Surrogate-model predictions

P-6m2 WC(10-11) on Cmc21 WP2(010) / ML-predicted r²SCAN+rVV10 / ideal work of separation (W_sep) 2.78 J/m2
HfIr3(100) on a ZnSiAs2(100) substrate / ML-predicted r²SCAN+rVV10 (remark: this method failed a lab check: work of separation) / ideal work of separation (W_sep) 3.48 J/m2
Bi2O2Te(112) on a Ge(100) substrate / ML-predicted r²SCAN+rVV10 / ideal work of separation (W_sep) 0.93 J/m2
Fm-3m TaN(100) on P-43m Cu3TaSe4(110) / ML-predicted r²SCAN+rVV10 (remark: this method failed a lab check: work of separation) / ideal work of separation (W_sep) 0.94 J/m2